Surrogate-model predictions

Calculations on Fe_i migration in Al2O3 [R-3c] (corundum, q = 0) with ML-predicted r²SCAN yield a migration barrier of 2.04 eV.

With estimated r²SCAN, we obtain for N_i migration in SiC [P63mc] (4H, q = +3) a migration barrier of 1.6 eV.